Surrogate-model predictions

Q: What does ML-estimated HSE06 give for a complex of a vacant magnesium site and a manganese interstitial in MgO (space group Fm-3m)?
A: The binding energy (positive if they attract) (v_Mg(-1) + Mn_i(+3) → v_Mg–Mn_i(+2)) is 4.3 eV.

Q: What does ML-predicted HSE06 give for the N interstitial in the +3 charge state in YOF (rhombohedral)?
A: The kinetic barrier to long-range diffusion is 1.35 eV.

Q: What does estimated HSE06 give for a nearest-neighbor pair of Ti in place of one Zr atom and S in place of one O atom in monoclinic ZrO2 (remark: shallow levels aren't counted)?
A: The transition level below conduction band (+6/+4) is 4.35 eV.

Task: estimate the ML-estimated HSE06 result for the Al_Si-Sc_Si pair in beta-Si3N4 (space group P63/m) (remark: shallow levels aren't counted).
Answer: ε(-1/-2) referenced to the valence band edge 1.56 eV

Q: What does ML-estimated r2SCAN give for migration of interstitial As in GeO2 (space group P3121) (α-quartz, charge +1)?
A: The rate-limiting migration barrier is 0.96 eV.

Task: estimate the ML-r2SCAN result for interstitial Co in charge state +2 in HfSiO4 (zircon-type).
Answer: migration energy 0.61 eV

Q: What does estimated HSE06 give for a nearest-neighbor pair of interstitial O and an extra, interstitial Mn atom in 2H-MoS2 (space group P63/mmc)?
A: The complex binding energy with E_F at the valence band's top is 0.22 eV.

Q: What does surrogate HSE06 give for Pt(i) in the +1 charge state in LaAlO3 (space group R-3c) (rhombohedral)?
A: The migration enthalpy is 1.9 eV.

Task: estimate the surrogate HSE06 result for Ga_Al with a neighbouring V_Al carrying total charge -3 in AlAs (zinc-blende).
Answer: migration barrier 1.98 eV

Q: What does ML-predicted HSE06 give for Hf on Al's site next to I on O's site in α-Al2O3 (remark: shallow levels aren't counted)?
A: The +1/0 level relative to the VBM is 6.3 eV.

Task: estimate the ML-predicted HSE06 result for Si on N's site next to Sn on Ga's site in hexagonal GaN.
Answer: binding energy (positive if they attract) (Si_N(+1) + Sn_Ga(+1) → Si_N–Sn_Ga(+2)) -0.23 eV

Task: estimate the surrogate HSE06 result for the In_Ca substitutional defect adjacent to F at a site normally held by Ca in fluorite CaF2.
Answer: neutral binding energy 4.21 eV